Predictions of a model fitted to DFT for real and hypothetical materials

[ML-r²SCAN] monoclinic HoInPd4S10 (holmium indium palladium sulfide) [C2/m]: compressional wave velocity = 4.56 km s⁻¹
[ML-r²SCAN] monoclinic CsNdPtO3 (cesium neodymium platinum oxide) [C2/m], evaluated at temperature T = 300 K: median lifetime of heat-carrying phonons = 10.8 ps
[ML-r²SCAN] AuZn7Ga4 [P-3m1]: reflectivity (650 nm) = 84.0 %
[ML-r²SCAN+U] orthorhombic Pb2WO4 (lead tungsten oxide) [Immm]: C33 = 141 GPa
[ML-r²SCAN] orthorhombic intermetallic CuAu6In [Amm2]: net magnetic moment μ = 0.000 Bohr magnetons per atom
[ML-r²SCAN] trigonal Li2NiO2 (lithium nickel oxide) [P-3m1]: elastic modulus = 209 GPa
[ML-r²SCAN] La6InAs2Te3 [C2/m]: bandwidth of hyperbolic dispersion = 0.000 eV
[ML-r²SCAN] trigonal intermetallic LaYMg2Ga2 [P-3m1]: E_form (SOC) = -0.51 eV atom⁻¹
[ML-r²SCAN] Y16Al3Zn2Si14Sn21 [P-4]: imaginary part of the interband dielectric function at 2 eV = 25.0
[ML-r²SCAN] Pd2PtSe [Cmcm]: minimum Drude plasma frequency over polarization directions = 2.91 eV
[ML-r²SCAN + spin-orbit coupling] cubic Ba6Ge2PF [Fm-3m]: valence-band spin-splitting coefficient α = 0.0000 eV Å
[ML-GGA-PBEsol] orthorhombic PrTaFeN3 (praseodymium tantalum iron nitride) [Amm2] (remark: 4f moments left out): energy gain of the FM state over the most stable alternative spin configuration = -22 meV per magnetic atom